| crystal | symmetry | case | theory | remark | result |
|---|---|---|---|---|---|
| Sr12ScInGa2B12O36 | P2_12_12_1 | - | ML-r²SCAN0 | - | ε_inf 2.8 |
| Mg2Zr3ZnF18 | P-31c | - | ML-r2SCAN meta-GGA | without LO-TO splitting | highest optical phonon frequency at Γ 649 1/cm |
| amorphous Ta0.52Nb0.48O2.5 | - | - | ML-r²SCAN with HSE06's shift | a learned potential made the glass; this method failed a lab check | predicted optical gap E_opt from Tauc extrapolation 4.3 eV |
| Cmcm ZrSi(010) on I4/mmm Ba2PbO4(001) | - | - | ML-r²SCAN+rVV10 | this method failed a lab check | work of separation 2.1 J/m2 |
| Zr6TiFe3Rh5 | R3m | Fe and Zr on each other's sites, charge: 0 | ML-r2SCAN meta-GGA | - | ΔE for site exchange of a nearby atom pair 1.2 eV |
| ScBeSi | I4_1md | - | ML-r2SCAN meta-GGA | - | unscreened plasma frequency 4.2 eV |
| K2NiSe2 | Immm | - | ML-r²SCAN+rVV10 | - | CBM effective mass 0.8 m_0 |
| cubic lithium chloride (100) on top of cubic xenon(111) | - | - | ML-r²SCAN+rVV10 with HSE06 band edges | - | valence-band offset (LiCl minus Xe) 0.1 eV |